{"compound": "Ti2N(111) (anti-rutile structure)/Ni(001) interface", "method": "ML-r²SCAN+rVV10", "remark": "this method failed a lab check", "work of separation [J/m²]": 3.9}
{"compound": "W5Si3(101) (W5Si3 structure)/Ba(110) interface", "method": "ML-r²SCAN+rVV10", "remark": "this method failed a lab check", "work of separation [J/m²]": 2.2}
{"compound": "Mo-terminated Mo3Si(001) (A15 structure)/CuZn(110) interface", "method": "ML-r²SCAN+rVV10", "remark": "this method failed a lab check", "work of separation [J/m²]": 3.2}
{"compound": "Si-terminated RuSi(111) (caesium chloride structure)/Pt(001) interface", "method": "ML-r²SCAN+rVV10", "remark": "this method failed a lab check", "work of separation [J/m²]": 4.2}
{"compound": "MoC(10−10) (tungsten carbide structure)/La(111) interface", "method": "ML-r²SCAN+rVV10", "remark": "this method failed a lab check", "work of separation [J/m²]": 3.8}
{"compound": "TiSi(210) (FeB structure)/CuZn(110) interface", "method": "ML-r²SCAN+rVV10", "remark": "this method failed a lab check", "work of separation [J/m²]": 2.6}
{"compound": "TiN(001) (rock salt structure)/TiAl(101) interface", "method": "ML-r²SCAN+rVV10", "remark": "this method failed a lab check", "work of separation [J/m²]": 2.2}
{"compound": "TiAl-terminated Ti3AlN(001) (antiperovskite structure)/CoAl(110) interface", "method": "ML-r²SCAN+rVV10", "remark": "this method failed a lab check", "work of separation [J/m²]": 3.5}
{"compound": "KCl(110) (rock salt structure)/Pd(111) interface", "method": "ML-r²SCAN+rVV10", "remark": "this method failed a lab check", "work of separation [J/m²]": 0.6}
{"compound": "LiTaO3(10−10) (lithium niobate structure)/Nb(110) interface", "method": "ML-r²SCAN+rVV10", "remark": "this method failed a lab check", "work of separation [J/m²]": 2.0}
{"compound": "Y2Si2O7(110) (thortveitite structure)/Au(001) interface", "method": "ML-r²SCAN+rVV10", "remark": "this method failed a lab check", "work of separation [J/m²]": 0.8}
{"compound": "Sc2Si2O7(110) (thortveitite structure)/Be(0001) interface", "method": "ML-r²SCAN+rVV10", "remark": "this method failed a lab check", "work of separation [J/m²]": 0.7}
{"compound": "BaWO4(001) (scheelite structure)/CuAu(101) interface", "method": "ML-r²SCAN+rVV10", "remark": "this method failed a lab check", "work of separation [J/m²]": 0.5}
{"compound": "SrMoO4(001) (scheelite structure)/Fe(110) interface", "method": "ML-r²SCAN+rVV10", "remark": "this method failed a lab check", "work of separation [J/m²]": 1.2}
{"compound": "Na(110) on CoSi2(110) (fluorite structure)", "method": "ML-r²SCAN+rVV10", "remark": "this method failed a lab check", "work of separation [J/m²]": 1.6}
{"compound": "Re(0001) on GaPO4(01−12) (berlinite structure)", "method": "ML-r²SCAN+rVV10", "remark": "this method failed a lab check", "work of separation [J/m²]": 1.5}